| compound | symmetry | case | theory | remark | result |
|---|---|---|---|---|---|
| holmia | C2/m | (010)-oriented surface | ML-r²SCAN+rVV10 | - | E_surf 1.75 J m⁻² |
| Li2O (111) (antifluorite type) covered by Rh (001) | - | - | ML-r²SCAN+rVV10 with HSE06 band edges | - | Schottky barrier to the conduction band 4.39 eV |
| intermetallic Ti3VGa2 | Cmmm | - | ML-r²SCAN | - | G-modulus 63 GPa |
| Al16.4Hf11.5Ta7O65.1 glass | - | - | ML-r²SCAN+rVV10 | a learned potential made the glass | elastic modulus 140 GPa |
| R3m Ga3PO7(11-20) on Pnma InSbS3(001) | - | - | ML-r²SCAN+rVV10 | this method failed a lab check | W_sep 0.86 J m⁻² |
| intermetallic Ta4Ti3MoRu2 | C2/m | - | ML-r²SCAN | - | α_V/3 at 300 K 6.2 ppm/K |
| Co2B4Sb3Pt20 | Fm-3m | Pt diffusion via vacancies, path: the easiest | ML-r²SCAN on a learned potential's paths | - | migration barrier 1.37 eV |
| Na20.9Si16.3Hf13.7O6.4N42.7 glass | - | - | ML-r²SCAN | a learned potential made the glass | static relative permittivity 12.7 |
| Nb10Co9S28 (niobium cobalt sulfide) | I-4 | - | ML-r²SCAN | - | predicted bandgap energy 0.00 eV |
| Y5Ir4Si10 (yttrium iridium silicide) | P4/mbm | (100)-oriented surface | ML-r²SCAN | - | electron work function 4.07 eV |
| palladium | Fm-3m | Ni at infinite dilution | ML-r²SCAN | - | solution enthalpy referenced to the pure solute element 0.03 eV |
| interface of HgxCd1−xTe (x = 0.625) with HgxMg1−xTe (x = 0.25) (substrate: Hg0.5625Cd0.4375Te(001)) | - | - | ML-HSE06 + spin-orbit coupling | this method failed a lab check | valence band offset of Hg0.625Cd0.375Te with respect to Hg0.25Mg0.75Te 0.59 eV |
| Al0.9375Ga0.0625As0.5P0.5/Cd0.1875Mg0.8125S0.9375Te0.0625 on GaSb(001) | - | - | ML-HSE06 + spin-orbit coupling | this method failed a lab check | valence band offset of Al0.9375Ga0.0625As0.5P0.5 with respect to Cd0.1875Mg0.8125S0.9375Te0.0625 1.15 eV |
| monolayer α-In2Se3 (octahedral In down) on Re(0001) | - | - | ML-r²SCAN+rVV10 | - | unrelaxed work of separation W_sep 2.92 J m⁻² |
| intermetallic Y2Au | Pnma | (010)-oriented surface | ML-r²SCAN | - | E_surf 1.20 J m⁻² |
| SnNbO3N | C2/m | - | ML-r²SCAN+U | without LO-TO splitting | top zone-centre optical mode 936 cm^-1 |
| β-Al1.25In0.25Ga0.5O3/β-Al0.75Ga1.25O3 on β-Al0.25Ga1.75O3(010) | - | - | an ML model of a dielectric-dependent hybrid + spin-orbit coupling | this method failed a lab check | valence band offset of β-Al1.25In0.25Ga0.5O3 with respect to β-Al0.75Ga1.25O3 -0.17 eV |
| Ca2Bi2O5 (calcium bismuth oxide) | P-1 | (100)-oriented surface | ML-r²SCAN+rVV10 | - | IP 4.86 eV |
| interface of BaTiO3 with LaGaxSc1−xO3 (x = 0.5) (substrate: KNbO3(001)) | - | - | an ML model of a dielectric-dependent hybrid + spin-orbit coupling | this method failed a lab check | conduction band offset of LaGa0.5Sc0.5O3 with respect to BaTiO3 3.12 eV |
| amorphous Ti58Si42 oxynitride with 38% N | - | - | ML-r²SCAN+rVV10 | a learned potential made the glass | elastic modulus 139 GPa |
| Sm3Y2Ta5N10 (samarium yttrium tantalum nitride) | Pmc21 | - | ML-r²SCAN | - | Drude plasma frequency 1.81 eV |
| Si24.7Ge8.7O66.7 glass | - | - | ML-r²SCAN | a learned potential made the glass | static relative permittivity 4.20 |
| 1L-PbI2 contacted by Co (0001) | - | - | ML-r²SCAN+rVV10 | - | unrelaxed work of separation W_sep 0.59 J m⁻² |
| intermetallic Zr20Al3Ni9 | Pm | - | ML-r²SCAN | - | formation energy -0.32 eV atom⁻¹ |
| BiBa2O6P | Cmcm | (001)-oriented surface, from the bulk band edges | ML-r²SCAN | - | IP 4.76 eV |
| La2Pt4Ga3 | Cmce | - | ML-r²SCAN | - | Drude plasma frequency 2.95 eV |
| Rb13Fe17O32 | C2 | - | ML-r²SCAN+U | - | G-modulus 21.9 GPa |
| KTiCO7P | P21 | - | ML-r²SCAN | - | m_h 11.8 m_0 |
| Zn2GeTeSe3 | P63/mmc | - | ML-HSE | - | predicted bandgap energy 0.20 eV |
| ScNiSb (scandium nickel antimonide) | F-43m | - | ML-HSE | - | ion-clamped dielectric constant 15.5 |
| Y2W2O7 | Fd-3m | O migration by the vacancy mechanism, charge: -2, path: the easiest | ML-r²SCAN+U on a learned potential's paths | - | migration barrier 0.80 eV |
| BaV3P3O12 | Imma | - | ML-r²SCAN+U | - | compression modulus 112 GPa |